# Neural-network predictions for real and hypothetical materials (not first-principles results)

Cs9Ca2Pu2W6Cl39 in P-1 by ML-r²SCAN+U+rVV10 → hole mass 17.1 m_e